Estimates, from a fitted model

ML-estimated enthalpy of formation from the elements [eV atom⁻¹]
CoI$_3$: -0.26
PbCdF$_6$: -2.18
CdCe$_2$N$_3$: -1.31
PtGa$_3$: -0.47
PbSc$_3$: -0.48
Sb2S0.6Se2.4: -0.26
LaO$_2$: -3.27
Pb$_3$Ba$_5$: -0.65
Mo$_3$As$_2$O$_{11}$ (space group P2$_1$/c): -1.76
CoGd$_3$H$_2$: -0.49
Rh$_5$Nd$_2$F$_{21}$: -2.49
Na1.88Ag0.12O: -1.37
W$_3$MoNd$_2$O$_{12}$: -2.64
FeRbBr$_4$: -1.17
Hg$_2$CsI$_5$: -0.69
CoF4: -1.63
Y2Si17 (space group R-3m): -0.15
AuLi$_3$Se$_2$ (space group I4$_1$32): -1.03
CoIn: -0.03
CeKCs$_2$Cl$_6$: -2.48
chromium sulfide chloride: -1.16
Br$_{0.05}$Cl$_{5.95}$K$_2$Re (space group Fm$\bar{3}$m): -1.53
K2Na2MoO5 (space group P21): -2.07
Sc$_2$SiO$_4$F$_2$: -3.81